Surrogate-model predictions

Compound, Symmetry, Case, Theory, Remark, Result
α-Al2O3, R-3c, defect pair of Li substituting for Al and a vanadium interstitial defect, ML-predicted hybrid DFT (HSE06), shallow levels aren't counted, (+3/+2) triple donor level above the valence band 0.27 eV
La2O3, P-3m1, "Cl migration by the interstitial mechanism, hexagonal, charge +1", ML-HSE06, -, diffusion barrier 1.31 eV
monoclinic HfO2, P21/c, Ca occupying one Hf site directly beside the N interstitial, estimated HSE06, -, binding energy of the neutral pair 3.77 eV
wurtzite BeO, -, Na_i-Ni_i complex, estimated HSE06, -, complex binding energy with E_F at mid-gap 0.08 eV
hafnon (HfSiO4), -, nearest-neighbor pair of a Ga_Si substitution and C substituting for Hf, ML-HSE06, -, binding energy of the neutral pair 1.37 eV
C, Fd-3m, "migration of interstitial Ag, diamond-cubic, charge +1", ML-predicted r2SCAN, -, diffusion barrier 2.5 eV
3C-SiC, -, N_Si–V_Si pair with charge -1, ML-predicted r2SCAN, -, migration barrier 5.39 eV
wurtzite GaN, -, Ag on Ga's site next to Al on Ga's site, ML-estimated HSE06, -, binding energy when E_F lies at mid-gap 0.07 eV
Sc2O3, -, "Se in interstitial configuration, q = -2, bixbyite", ML-predicted r2SCAN, -, migration enthalpy 1.81 eV
diamond-cubic Ge, Fd-3m, Zn-on-Ge substitution paired with a single Ni interstitial at nearest-neighbour distance, ML-estimated HSE06, shallow levels aren't counted, ε(0/-1) above the valence band maximum 0.04 eV
TiO2, I41/amd, "interstitially diffusing Cr, q = +1, anatase", ML-predicted HSE06, -, energy barrier for diffusion (excluding formation) 1.02 eV
zinc-blende GaP, -, Cu on Ga's site next to interstitial H, estimated HSE06, -, binding energy (positive if they attract) (between neutral defects) 2.57 eV